# Predictions of a model fitted to DFT for real and hypothetical materials (not simulated directly)

[ML-r²SCAN+rVV10] amorphous zinc hafnium germanium indium oxide (Hf/(Zn+Hf+Ge+In) = 0.27, Ge/(Zn+Hf+Ge+In) = 0.25, In/(Zn+Hf+Ge+In) = 0.19) (remark: a learned potential made the glass): volumetric mass density = 6.7 g/cc
[ML-r2SCAN] Ag1 Ca1 Pd1 Sn1 (space group F4̄3m, #216) (remark: without LO-TO splitting): maximum zone-center phonon frequency (no LO-TO splitting) = 183 cm-1
[ML-r2SCAN] Hg2 Se4 Si1 (space group I4̄2m, #121): direction-averaged phonon thermal conductivity of the isotopically pure crystal at 300 K from the Boltzmann transport equation with r2SCAN = 0.7 W/m·K
[ML-r²SCAN+rVV10 with HSE06 band edges] Cu(001)/LaGaO₃(120) (orthorhombic perovskite type) interface: Schottky barrier to the conduction band = 2.3 eV